compound & symmetry & system & functional & remark & result \\
\hline
GdScGeH & I4/mmm & - & ML-r2SCAN & - & K0 81 GPa \\
CrRh & P4/mmm & - & ML-r2SCAN, quasi-harmonic to first order & - & mean linear thermal expansion coefficient at 300 K from r2SCAN 10.6 ppm/K \\
CsKMgCl4 & P21/m & (010) face, from the bulk band edges & ML-HSE06 & - & ionisation energy 7.97 eV \\
CoCuGe & P63/mmc & (11-20) face & ML-r2SCAN & - & surface energy σ 1.19 J/m2 \\
BAs(110) covered by GaP(111)A & - & - & ML-r2SCAN+rVV10 with HSE06 band edges & - & band offset VBM(GaP) − VBM(BAs) -0.70 eV \\
YGa8Al7Sb16 & I-42m & - & ML-HSE06 & - & predicted bandgap energy 1.16 eV \\
film of HfOs on Ga2AsP(110) & - & - & ML-r2SCAN with HSE06 band edges & this method failed a lab check & electron Schottky barrier 0.86 eV \\
melt-quenched amorphous Ge12S88 & - & - & ML-r2SCAN+rVV10 & a learned potential made the glass & elastic modulus 10.6 GPa \\
Ni3Sn4(100) on ε-GaSe(0001) & - & - & ML-r2SCAN+rVV10 & this method failed a lab check & work of separation 0.73 J/m2 \\
film of Ta2Co on Si(001), with interfacial N & - & - & ML-r2SCAN with HSE06 band edges & this method failed a lab check & electron Schottky barrier 0.51 eV \\
ZnIn2GeAs4 & Pc & - & ML-r2SCAN & - & K0 63 GPa \\
B23C18N23 & Cm & (001) face & ML-r2SCAN & - & ionisation energy 4.99 eV \\
Ti2Pb2O7 & P-1 & at 300 K & ML-r2SCAN & - & lattice thermal conductivity κl in the absence of isotopic disorder 1.62 W/(m K) \\
YH2 on AlGaAs2(001) & - & - & ML-r2SCAN with HSE06 band edges & this method failed a lab check & electron Schottky barrier 0.58 eV \\
film of Hf(0001) on CaF2(110) & - & - & ML-r2SCAN+rVV10 with HSE06 band edges & - & electron Schottky barrier 2.77 eV \\
Th2Sc4Ir3 & I4/mcm & - & ML-r2SCAN & - & K0 100 GPa \\
Ni7O8 & C2/m & - & ML-HSE06 & - & high-frequency relative permittivity 6.09 \\
InAs32Sb8 & R-3m & - & ML-r2SCAN & - & rigidity modulus 17.0 GPa \\
VMoO4·H2O & C2/c & - & ML-r2SCAN+U & - & mh* 4.3 m_0 \\
melt-quenched amorphous As11Ga7Se29Te53 & - & - & ML-r2SCAN+D3 & a learned potential made the glass & energy of formation -0.02 eV per atom \\
Rb3InCu3SbTe8 & P4/mmm & - & ML-r2SCAN+rVV10 & - & K0 28.8 GPa \\
amorphous Si89Al11 oxynitride with 38% N & - & - & ML-r2SCAN & a learned potential made the glass & predicted band gap (tail states included) 3.76 eV \\
film of PtAl2 on Ge(110) & - & - & ML-r2SCAN & - & interface energy per unit area 0.92 J/m2 \\
P-4m2 AlInP2(100) [zincblende (110)] on R-3c Cr2O3(01-12) & - & - & ML-r2SCAN+rVV10 with HSE06 band edges & - & band offset VBM(AlInP2) − VBM(Cr2O3) 1.95 eV \\
CdZnTe2(100) [zincblende (110)] on SiSe2(110) & - & - & ML-r2SCAN+rVV10 & this method failed a lab check & work of separation 0.14 J/m2 \\
P63/mmc InGaO3(11-20) on P4/nmm NdOBr(001) & - & - & ML-r2SCAN+rVV10 with HSE06 band edges & 4f levels left out & band offset VBM(InGaO3) − VBM(NdOBr) 1.02 eV \\
IrNb15S32 & P1 & - & ML-r2SCAN+rVV10 & - & formation energy -1.15 eV per atom \\
Ba3H2Si2O6 & P3 & (0001) surface & ML-r2SCAN+rVV10 & - & ionisation energy 4.31 eV \\
BeS & P3m1 & Gd on Be's site & ML-r2SCAN with HSE06 band edges & further charges may be stable; 4f levels left out & (0/+) level relative to the valence band maximum 3.72 eV \\
SiTeO4 & C2 & - & ML-r2SCAN & - & mh* 2.43 m_0 \\
film of Rh2Si on Ga2AsSb(110) & - & - & ML-r2SCAN & - & interface energy per unit area 0.68 J/m2 \\
YTaO4 & P21/c & - & ML-r2SCAN & - & predicted bandgap energy 3.88 eV \\